Rough figures, taken from calculations and perturbed at random

4H-carborundum in P63mc, As-P pair (As_Si–P_Si); approximate HSE06; transition level below conduction band (+2/0) 0.18 eV
HfO2 (hafnium dioxide) in Pca21, substitutional Zr impurity at the Hf site (Zr_Hf); approximate HSE06; transition level above valence band (0/-1) 5.82 eV
HfZrO4 (hafnium zirconate) in Pc, La-Sc pair (La_Zr–Sc_Hf), ordered alloy phase; approximate HSE06; binding energy (positive if they attract) (La_Zr(0) + Sc_Hf(0) → La_Zr–Sc_Hf(0)) 0.94 eV
α-gallium(III) nitride, B-Ge pair (B_Ga–Ge_Ga); approximate HSE06; binding energy (positive if they attract) (between neutral defects) -0.07 eV